# Predictions of a model fitted to DFT for possibly hypothetical materials

With ML-DFT (r2SCAN), we obtain for Nb and Pb on each other's sites in PbNbS2 in P63/mmc (charge: 0) a formation energy of a close antisite pair of 5.66 eV. Calculations on the Ge_As–As_Ge double antisite in GeAsTe₃ in No. 148 (charge: 0) with ML-r2SCAN+rVV10 yield a formation energy of a close antisite pair of 0.75 eV. With ML-DFT (r2SCAN), we obtain for the Cs_Fe–Fe_Cs double antisite in Cs₅Fe in No. 65 (charge: 0) a formation energy of a close antisite pair of 1.06 eV. Calculations on the Ni_Te–Te_Ni double antisite in Ni₂Te₃ in No. 12 (charge: 0) with ML-r2SCAN+rVV10 yield a formation energy of a close antisite pair of 2.75 eV. Calculations on the Ge_Ti–Ti_Ge double antisite in Ti₃GeC in No. 63 (charge: 0) with ML-DFT (r2SCAN) yield a formation energy of a close antisite pair of 4.88 eV. With ML-DFT (r2SCAN), we obtain for paired V-on-Ag and Ag-on-V antisites in AgV₄Te₈ in No. 216 (charge: 0) a formation energy of a close antisite pair of 0.91 eV. Calculations on Ta and Si on each other's sites in Rh2TaSi in Cmcm (charge: 0) with ML-DFT (r2SCAN) yield a formation energy of a close antisite pair of 2.01 eV. Calculations on the Ga_Al–Al_Ga double antisite in ordered Al₀.₇₅Ga₁.₂₅O₃ in No. 230 (charge: 0) with ML-DFT (r2SCAN) yield a formation energy of a close antisite pair of 0.21 eV. With ML-DFT (r2SCAN), we obtain for the In_Ga–Ga_In double antisite in ordered Ga₀.₂₅In₀.₇₅P in No. 215 (charge: 0) a formation energy of a close antisite pair of -0.14 eV. Calculations on the Cu_P–P_Cu double antisite in YCu₄P₂ in No. 166 (charge: 0) with ML-DFT (r2SCAN) yield a formation energy of a close antisite pair of 2.21 eV. Calculations on the Al_Se–Se_Al double antisite in aluminium monoselenide in No. 186 (charge: 0) with ML-r2SCAN+rVV10 yield a formation energy of a close antisite pair of 5.03 eV. Calculations on O and Pb on each other's sites in Pb2Ta2O7 in R-3m (charge: 0) with ML-DFT (r2SCAN) yield a formation energy of a close antisite pair of 5.56 eV. Calculations on the Tl_Na–Na_Tl double antisite in NaTl₂IrO₆ in No. 146 (charge: 0) with ML-DFT (r2SCAN) yield a formation energy of a close antisite pair of 0.37 eV. With ML-DFT (r2SCAN), we obtain for Au and Zr on each other's sites in Sr3Zr3Bi3Au4 in Pnma (charge: 0) a formation energy of a close antisite pair of 1.83 eV. With ML-DFT (r2SCAN), we obtain for the Fe_Pt–Pt_Fe double antisite in iron platinum in No. 198 (charge: 0) a formation energy of a close antisite pair of 0.75 eV. With ML-r2SCAN+rVV10, we obtain for the Se_S–S_Se double antisite in Cu₂GaSe₂S in No. 9 (charge: 0) a formation energy of a close antisite pair of 0.02 eV.